Formula  Symmetry  Case  Method  Remark  Result
(100) monoclinic Ba3Pd2Te7 surface  P2/m  -  ML-r2SCAN+rVV10  -  work function 4.48 eV
1L tin disulfide/titanium disulfide interface  -  -  ML-r2SCAN+rVV10 with HSE06 band edges  this method failed a lab check  Φ_Bn 0.89 eV
monoclinic Ba3RaSr12Zr16O48  Pm  V_O^× defect, O-rich chemical potentials  ML-DFT-r2SCAN  -  formation energy E_f 6.58 eV
monolayer InSe on W(110)  -  -  ML-r2SCAN+rVV10  -  rigid work of separation 4.24 J/m²
orthorhombic Cs3IO5  Cmcm  F_O defect  ML-DD-RSH-CAM  further charges may be stable  charge-state transition level (1+/0) referenced to the VBM 3.54 eV
(01-1) triclinic La2Tm3Ru2 surface  P-1  -  ML-DFT-PBEsol  -  work function 2.79 eV
BaCe2NiS5  I4/mcm  Ho on Ba's site  ML-r2SCAN+rVV10 with HSE06 band edges  further charges may be stable; 4f levels left out  charge-state transition level (1+/0) referenced to the VBM 1.40 eV
Ga2AsSb(001) contacted by manganese monosilicide  -  -  ML-DFT-r2SCAN  -  energy per unit interface area 2.07 J/m²
(0001) trigonal RbGa3O8 surface  P-3  -  ML-DFT-r2SCAN  -  VBM depth below vacuum 4.27 eV
K(110) on MoC(10−10) (tungsten carbide structure)  -  -  ML-r2SCAN+rVV10  this method failed a lab check  work of separation (WoS) 1.38 J/m²
(100) orthorhombic Li5PCl2 surface  Immm  -  ML-DFT-r2SCAN  -  E_surf 0.37 J/m²
monoclinic BiZnO3  C2/c  -  ML-r2SCAN+U and PBEsol+U  -  ε(0) 26.8
1L molybdenum diselenide/hafnium nitride (100) interface  -  -  ML-r2SCAN+rVV10 with HSE06 band edges  this method failed a lab check  Φ_Bn 0.45 eV
(10-14) rhombohedral RhBa6 surface  R-3m  -  ML-DFT-r2SCAN  -  work function 2.29 eV
(130) orthorhombic Mg6WO8 surface  Cmmm  from the bulk band edges  ML-DFT-r2SCAN  -  VBM depth below vacuum 2.88 eV
(113) tetragonal Ti3Pd12Al surface  P4/mmm  -  ML-DFT-r2SCAN  -  E_surf 1.82 J/m²